Surrogate-model predictions

{"formula": "4H-silicon carbide", "sg": "P6₃mc, No. 186", "case": "Au_{C}–Liᵢ center", "xc": "ML-predicted HSE06", "remark": "shallow levels aren't counted", "(+/0) donor level above the valence band [eV]": 1.01}
{"formula": "GaAs (gallium arsenide)", "case": "Ga_{As}–Hf_{Ga} center", "xc": "ML-predicted HSE06", "remark": "shallow levels aren't counted", "(0/-) acceptor level above the valence band [eV]": 0.42}
{"formula": "monoclinic HfO2", "sg": "P21/c", "case": "Ta on Hf's site next to interstitial Cu", "xc": "ML-HSE06", "remark": "shallow levels aren't counted", "(+/0) donor level above the valence band [eV]": 4.68}
{"formula": "zincblende Si₀.₅Ge₀.₅", "sg": "F-43m, No. 216", "case": "Feᵢ–Kᵢ center, modeled as an ordered alloy", "xc": "ML-predicted HSE06", "remark": "shallow levels aren't counted", "(2+/+) double donor level above the valence band [eV]": 0.19}
{"formula": "alpha-quartz SiO2", "sg": "P3221", "case": "C on O's site next to Y on Si's site", "xc": "ML-estimated HSE06", "remark": "shallow levels aren't counted", "(-/2-) double acceptor level above the valence band [eV]": 5.83}
{"formula": "monoclinic ZrO2", "sg": "P21/c", "case": "Fe on Zr's site next to a vacancy of Zr", "xc": "estimated HSE06", "remark": "shallow levels aren't counted", "(0/-) acceptor level above the valence band [eV]": 1.29}
{"formula": "cubic boron nitride", "case": "Nb_{B}–Si_{B} center", "xc": "ML-HSE06", "remark": "shallow levels aren't counted", "(2+/+) double donor level above the valence band [eV]": 2.89}
{"formula": "ordered Hf₀.₅Zr₀.₅O₂", "sg": "Pc, No. 7", "case": "Ga_{Hf}–Oᵢ center, modeled as an ordered alloy", "xc": "estimated HSE06", "remark": "shallow levels aren't counted", "(3-/5-) transition level above the valence band [eV]": 5.36}
{"formula": "cubic diamond (carbon)", "case": "H_{C}–Hᵢ center", "xc": "ML-HSE06", "remark": "shallow levels aren't counted", "(-/2-) double acceptor level above the valence band [eV]": 2.74}
{"formula": "Si (silicon)", "case": "Pd_{Si}–Sn_{Si} center", "xc": "ML-predicted HSE06", "remark": "shallow levels aren't counted", "(0/-) acceptor level above the valence band [eV]": 0.97}
{"formula": "MgO", "sg": "Fm-3m", "case": "C on O's site next to Sn on Mg's site", "xc": "estimated HSE06", "remark": "shallow levels aren't counted", "(2+/+) double donor level above the valence band [eV]": 1.99}
{"formula": "AlN (aluminum nitride)", "case": "Mn_{Al}–Se_{N} center", "xc": "ML-estimated HSE06", "remark": "shallow levels aren't counted", "(0/-) acceptor level above the valence band [eV]": 5.33}